{"compound": "GaSb(110) on top of Na2Se(111)", "method": "ML-r²SCAN+rVV10 with HSE06 band edges", "valence band lineup (GaSb measured from Na2Se) [eV]": 0.56}
{"compound": "CaF2(111) on top of Hf2N2S(0001)", "method": "ML-r²SCAN+rVV10 with HSE06 band edges", "valence band lineup (CaF2 measured from Hf2N2S) [eV]": -4.90}
{"compound": "trigonal SiO2(01-11) on top of Ba2ZnAs2(110)", "method": "ML-r²SCAN+rVV10 with HSE06 band edges", "valence band lineup (SiO2 measured from Ba2ZnAs2) [eV]": -5.29}
{"compound": "ScPO4(110) on top of Bi2OS2(001)", "method": "ML-r²SCAN+rVV10 with HSE06 band edges", "valence band lineup (ScPO4 measured from Bi2OS2) [eV]": -3.55}
{"compound": "RbBr(100) on top of Xe(100)", "method": "ML-r²SCAN+rVV10 with HSE06 band edges", "valence band lineup (RbBr measured from Xe) [eV]": 1.56}
{"compound": "Fm-3m Li2S(110) on P-421m BaTe3(001)", "method": "ML-r²SCAN+rVV10 with HSE06 band edges", "valence band lineup (Li2S measured from BaTe3) [eV]": -0.33}
{"compound": "hexagonal CuAlO2(10-10) on top of TiO2(110) (P4_2/mnm)", "method": "ML-r²SCAN+rVV10 with HSE06 band edges", "valence band lineup (CuAlO2 measured from TiO2) [eV]": 1.89}
{"compound": "Na2O(110) on top of Si(100)", "method": "ML-r²SCAN+rVV10 with HSE06 band edges", "valence band lineup (Na2O measured from Si) [eV]": -3.07}
{"compound": "Fm-3m CaS(100) on Ima2 Ca2Ga2O5(110)", "method": "ML-r²SCAN+rVV10 with HSE06 band edges", "valence band lineup (CaS measured from Ca2Ga2O5) [eV]": 0.64}
{"compound": "RbCl(100) on top of Ba2ZnAs2(010)", "method": "ML-r²SCAN+rVV10 with HSE06 band edges", "valence band lineup (RbCl measured from Ba2ZnAs2) [eV]": -4.65}
{"compound": "Immm RbO(011) on Pmc21 AlGaN2(010) [wurtzite (10-10)]", "method": "ML-r²SCAN+rVV10 with HSE06 band edges", "valence band lineup (RbO measured from AlGaN2) [eV]": 2.32}
{"compound": "CaSe(100) on top of HgCdO2(100)", "method": "ML-r²SCAN+rVV10 with HSE06 band edges", "valence band lineup (CaSe measured from HgCdO2) [eV]": 1.16}
{"compound": "Fm-3m NaCl(110) on P63/mmc WSe2(0001)", "method": "ML-r²SCAN+rVV10 with HSE06 band edges", "valence band lineup (NaCl measured from WSe2) [eV]": -2.49}
{"compound": "Ba2ZrO4(001) on top of LaBO3(100), lattice match 2", "method": "ML-r²SCAN+rVV10 with HSE06 band edges", "valence band lineup (Ba2ZrO4 measured from LaBO3) [eV]": 1.07}
{"compound": "I-42m Cu2WS4(001) on P3221 SiO2(01-11)", "method": "ML-r²SCAN+rVV10 with HSE06 band edges", "valence band lineup (Cu2WS4 measured from SiO2) [eV]": 3.05}
{"compound": "LuNbO4(110) on top of Ca2Si(001)", "method": "ML-r²SCAN+rVV10 with HSE06 band edges", "valence band lineup (LuNbO4 measured from Ca2Si) [eV]": -4.63}
{"compound": "SrZnO2(100) on top of cubic C(100)", "method": "ML-r²SCAN+rVV10 with HSE06 band edges", "valence band lineup (SrZnO2 measured from C) [eV]": -0.33}
{"compound": "MoSe2(0001) on top of YCuS2(100)", "method": "ML-r²SCAN+rVV10 with HSE06 band edges", "valence band lineup (MoSe2 measured from YCuS2) [eV]": 0.71}
{"compound": "PbZrO3(100) on top of Li2Se(111)", "method": "ML-r²SCAN+rVV10 with HSE06 band edges", "valence band lineup (PbZrO3 measured from Li2Se) [eV]": -0.40}
{"compound": "R-3m LiCoO2(10-14) on P4/nmm LaSF(001), fit 2", "method": "ML-r²SCAN+rVV10 with HSE06 band edges", "valence band lineup (LiCoO2 measured from LaSF) [eV]": 0.18}
{"compound": "CaF2(110) on top of Ta3N5(023)", "method": "ML-r²SCAN+rVV10 with HSE06 band edges", "valence band lineup (CaF2 measured from Ta3N5) [eV]": -4.57}
{"compound": "InSb(110) on top of PbBrF(001)", "method": "ML-r²SCAN+rVV10 with HSE06 band edges", "valence band lineup (InSb measured from PbBrF) [eV]": 2.92}
{"compound": "NaI(110) on top of InGaP2(112) [zincblende (110)]", "method": "ML-r²SCAN+rVV10 with HSE06 band edges", "valence band lineup (NaI measured from InGaP2) [eV]": -1.41}
{"compound": "Na2Te(110) on top of HfS2(0001)", "method": "ML-r²SCAN+rVV10 with HSE06 band edges", "valence band lineup (Na2Te measured from HfS2) [eV]": 1.22}
{"compound": "MgF2(101) on top of MgF2(110)", "method": "ML-r²SCAN+rVV10 with HSE06 band edges", "valence band lineup (film measured from the substrate) [eV]": 0.16}
{"compound": "HgCdTe2(001) [zincblende (100)] on top of MgGeP2(110)", "method": "ML-r²SCAN+rVV10 with HSE06 band edges", "valence band lineup (HgCdTe2 measured from MgGeP2) [eV]": 0.48}
{"compound": "YAlO3(100) on top of SrO(100), lattice match 2", "method": "ML-r²SCAN+rVV10 with HSE06 band edges", "valence band lineup (YAlO3 measured from SrO) [eV]": -1.54}
{"compound": "Ca2SiO4(100) on top of Ba2NF(10-14)", "method": "ML-r²SCAN+rVV10 with HSE06 band edges", "valence band lineup (Ca2SiO4 measured from Ba2NF) [eV]": -3.23}
{"compound": "Pbam Bi2Al4O9(001) on I-4 BAsO4(100)", "method": "ML-r²SCAN+rVV10 with HSE06 band edges", "valence band lineup (Bi2Al4O9 measured from BAsO4) [eV]": 4.77}
{"compound": "trigonal La2O3(0001) on top of IrP3(110)", "method": "ML-r²SCAN+rVV10 with HSE06 band edges", "valence band lineup (La2O3 measured from IrP3) [eV]": -3.23}
{"compound": "Imm2 SrSi6N8(010) on Fmmm Cs2P3(111)", "method": "ML-r²SCAN+rVV10 with HSE06 band edges", "valence band lineup (SrSi6N8 measured from Cs2P3) [eV]": -2.12}
{"compound": "4H SiC(11-20) on Fm-3m LiCl(100)", "method": "ML-r²SCAN+rVV10 with HSE06 band edges", "valence band lineup (SiC measured from LiCl) [eV]": 3.09}